Q: What does ML-r2SCAN give for triclinic CuNa2LaBr8 (P-1)?
A: The modulus of rigidity (G) is 5.7 GPa.